# Output of a DFT surrogate

a (1 1 0)-oriented WRe₂Rh₃ surface (space group P2/c) was studied in ML-r²SCAN, where its surface energy equals 3.07 J/m².